Estimates for ideal, clean interfaces

Crystal	Functional	Work of separation [J/m2]
TiSi2 (010) (Fddd) on top of hexagonal C (0001)	surrogate r²SCAN+rVV10	0.3